Values estimated by a neural network for possibly hypothetical materials (not calculations)

| Compound | Space group | System | Functional | Remark | Result |
|---|---|---|---|---|---|
| Ba0.5Pb0.5TiO3/BiGa0.25Sc0.75O3 on Ba0.5Pb0.5Zr0.5Ge0.5O3(001) | - | - | an ML model of a dielectric-dependent hybrid with spin–orbit coupling | this method failed a lab check | conduction band offset of the second layer with respect to the first layer 1.0 eV |
| amorphous Sc0.57Ti0.35Al0.08O1.68 | - | - | ML-r2SCAN+rVV10 | a learned potential made the glass | formation energy -3.6 eV atom⁻¹ |
| film of amorphous Hf0.9Zn0.1O1.63N0.18 on 4H-SiC | - | - | ML-r2SCAN with hybrid band edges | a learned potential made the glass; this method failed a lab check | conduction band offset (CBO, the insulator relative to the semiconductor) 0.6 eV |
| orthorhombic Ti2ZrGeN | Cmcm, No. 63 | (130)-oriented surface | ML-r2SCAN meta-GGA | - | WF 3.9 eV |
| hexagonal Sb3SIBr6 | P63, No. 173 | - | ML-r2SCAN+U+rVV10 | - | effective mass of a hole (m*h) 3.1 m₀ |
| orthorhombic NiGe(001)/cubic Mg3NF3(100) interface | - | - | ML-r2SCAN+rVV10 with HSE06 band edges | this method failed a lab check | Schottky barrier to the conduction band 2.3 eV |
| orthorhombic Na6La6Si6Ag45Ir8 | Amm2, No. 38 | - | ML-r2SCAN meta-GGA | - | shear modulus 32 GPa |
| Al0.5Ga0.5As0.125P0.875/Si0.125Ge0.875 on Al0.4375Ga0.5625P(001) | - | - | ML-HSE06 with spin–orbit coupling | this method failed a lab check | conduction band offset of the second layer with respect to the first layer 0.0 eV |
| tetragonal GeSi2Se6 | P-4n2, No. 118 | - | ML-r2SCAN and r2SCAN+rVV10 | - | ε_inf 6.5 |
| orthorhombic InLa2Te | Cmcm, No. 63 | V(In)[0] defect, in the indium-rich limit | ML-r2SCAN meta-GGA | - | ΔEf 2.4 eV |
| film of amorphous Ga0.7Hf0.3O1.65 on GaN | - | - | ML-r2SCAN with hybrid band edges | a learned potential made the glass; this method failed a lab check | conduction band offset (CBO, the insulator relative to the semiconductor) 0.9 eV |
| Sc2Ga3Si2 | C2/m | - | ML-r2SCAN meta-GGA | - | unscreened plasma frequency 4.6 eV |
| KHoP4O12 | Ibam | - | ML-r2SCAN meta-GGA | 4f levels left out | predicted band gap 6.4 eV |
| amorphous Si0.5La0.37Ta0.07Ti0.06O1.85 | - | - | ML-r2SCAN meta-GGA | a learned potential made the glass | formation energy -3.3 eV atom⁻¹ |
| orthorhombic LiSi2N3 | Cmc21, No. 36 | O(N) defect, at the chemical potential limit most favorable to the defect | ML-r2SCAN with HSE06 band edges | further charges may be stable | defect formation energy with EF halfway between the VBM and CBM 0.8 eV |
| interface of In0.5625Al0.4375As0.6875P0.3125 with InxGa1−xAs (x = 0.5) on InP(001) | - | - | ML-HSE06 with spin–orbit coupling | this method failed a lab check | valence band offset of the first layer with respect to the second layer -0.3 eV |